Surrogate-model predictions

MgPd(110) on a PdSi(101) substrate | estimated r2SCAN+rVV10 | work of separation 2.4 J m-2
CoGa(110) on a ThRh3(100) substrate | estimated r2SCAN+rVV10 | work of separation 4.1 J m-2
Ir(111) on a TiAl3(001) substrate | estimated r2SCAN+rVV10 | work of separation 5.3 J m-2
RuGa2(111) on a Ba3As2O8(01-12) substrate | estimated r2SCAN+rVV10 | work of separation 0.9 J m-2
In(110) on a TaN(10-10) [P-6m2] substrate | estimated r2SCAN+rVV10 | work of separation 1.1 J m-2
P63/m Nb3S4(10-10) on Cmcm SrSn(111) | estimated r2SCAN+rVV10 | work of separation 1.2 J m-2
Im-3m W(111) on P-6m2 NbN(10-12) | estimated r2SCAN+rVV10 | work of separation 4.8 J m-2
Y2BiO2(101) on a CdCl2(0001) substrate | estimated r2SCAN+rVV10 (remark: this method failed a lab check: work of separation) | work of separation 0.5 J m-2
Ca3WO6(001) on a ZnSe(110) substrate | estimated r2SCAN+rVV10 | work of separation 1 J m-2
Fd-3m ZrW2(110) on I-42m V3S(100) | estimated r2SCAN+rVV10 | work of separation 4.8 J m-2
In(101) on a RuAl2(111) substrate | estimated r2SCAN+rVV10 (remark: this method failed a lab check: work of separation) | work of separation 1.7 J m-2
Cmce KO(110) on F-43m BeTe(110) | estimated r2SCAN+rVV10 | work of separation 0.3 J m-2